Machine-learning estimates, not calculations

| crystal | method | work of separation (WoS) [J m-2] |
|---|---|---|
| Mo(110) (Im3̄m)/Mo₃Al₂C(110) (P4₁32) | estimated r²SCAN+rVV10 | 4.47 |
| MgTe₂(100) (Pa3̄)/NaRhO₂(101̄4) (R3̄m) | estimated r²SCAN+rVV10 | 0.77 |